Machine-learning estimates, not calculations

Calculations on 6H SiC(0001)B on P-3m1 SnS2(0001) with surrogate r²SCAN+rVV10 yield a work of separation W_sep of 1.09 J m⁻². With surrogate r²SCAN+rVV10, we obtain for I4/mmm MoSi2(101) on P2/c InNbO4(110) (remark: this method failed a lab check: work of separation) a work of separation W_sep of 1.64 J m⁻². Calculations on Pm3̄m Ti₃AlN(110) grown on F4̄3m CdS(100) with surrogate r²SCAN+rVV10 (remark: this method failed a lab check: work of separation) yield a work of separation W_sep of 3.14 J m⁻². With surrogate r²SCAN+rVV10, we obtain for P6/mmm YCu₅(101̄0) grown on Pnma Ca₂SiO₄(100) (remark: this method failed a lab check: work of separation) a work of separation W_sep of 1.28 J m⁻². Calculations on Pm3̄n W(100) grown on Pm3̄m Ca₃BiN(110) with surrogate r²SCAN+rVV10 (remark: this method failed a lab check: work of separation) yield a work of separation W_sep of 2.17 J m⁻². With surrogate r²SCAN+rVV10, we obtain for C2/m Pt₃Si(101̄) grown on R3̄c AlF₃(112̄0) (remark: this method failed a lab check: work of separation) a work of separation W_sep of 0.4 J m⁻². With surrogate r²SCAN+rVV10, we obtain for Fm3̄m TiC(100) grown on R3̄m Ti₈C₅(0001) a work of separation W_sep of 4.23 J m⁻². With surrogate r²SCAN+rVV10, we obtain for Fm-3m HfB12(100) on P4/nmm ZrS(001) a work of separation W_sep of 2.56 J m⁻². Calculations on P6₃/mcm Hf₅Al₃N(0001) grown on P6₃/mmc Ti₂GaN(0001) with surrogate r²SCAN+rVV10 yield a work of separation W_sep of 4.41 J m⁻². With surrogate r²SCAN+rVV10, we obtain for P4₂/mnm TaO₂(110) grown on Cmcm NaAlF₄(010) (remark: this method failed a lab check: work of separation) a work of separation W_sep of 0.43 J m⁻². With surrogate r²SCAN+rVV10, we obtain for P63/mmc Lu(0001) on Pmmn RuB2(100) a work of separation W_sep of 4.26 J m⁻². With surrogate r²SCAN+rVV10, we obtain for the Na(110)/MoO₂(1̄01) interface (remark: this method has passed no lab check, and failed one on pairs that react) a work of separation W_sep of 1.38 J m⁻². With surrogate r²SCAN+rVV10, we obtain for Fm3̄m CoSi₂(111) grown on P3̄m1 PtSe₂(0001) a work of separation W_sep of 0.93 J m⁻². Calculations on P63/mmc Os(0001) on Fm-3m Pt(100) with surrogate r²SCAN+rVV10 yield a work of separation W_sep of 5.21 J m⁻². With surrogate r²SCAN+rVV10, we obtain for the Ce(111)/Ca-terminated CaZrO₃(010) interface (remark: this method failed a lab check: a work of adhesion's change between two substrates) a work of separation W_sep of 1.35 J m⁻². Calculations on Fm-3m La(111) on R32 Ni3S2(21-31) with surrogate r²SCAN+rVV10 yield a work of separation W_sep of 2.94 J m⁻². With surrogate r²SCAN+rVV10, we obtain for P6₃/mmc Li₃As(0001) grown on Fm3̄m SnTe(111) a work of separation W_sep of 0.72 J m⁻². Calculations on Pnnm PtGe2(110) on R-3m TlBiS2(10-14) with surrogate r²SCAN+rVV10 (remark: this method failed a lab check: work of separation) yield a work of separation W_sep of 0.75 J m⁻². Calculations on Pnma NiSi(011) grown on Pm3̄m TmAu(100) with surrogate r²SCAN+rVV10 yield a work of separation W_sep of 3.43 J m⁻². Calculations on P6₃/mmc Co(101̄0) grown on I4/mmm TiAl₃(101) with surrogate r²SCAN+rVV10 yield a work of separation W_sep of 3.75 J m⁻². With surrogate r²SCAN+rVV10, we obtain for Pm3̄m FeRh(100) grown on Cmm2 V₂MoO₈(010) (remark: this method failed a lab check: work of separation) a work of separation W_sep of 3.68 J m⁻². Calculations on I4/mcm CoSn₂(101) grown on C2/c YNbO₄(010) with surrogate r²SCAN+rVV10 (remark: this method failed a lab check: work of separation) yield a work of separation W_sep of 0.36 J m⁻². Calculations on R3̄c LaCuO₃(011̄2) grown on Pm3̄m SrTiO₃(100) with surrogate r²SCAN+rVV10 (remark: this method failed a lab check: work of separation) yield a work of separation W_sep of 3.21 J m⁻². Calculations on F4̄3m YPtSb(110) grown on F4̄3m GaP(110) with surrogate r²SCAN+rVV10 yield a work of separation W_sep of 1.24 J m⁻².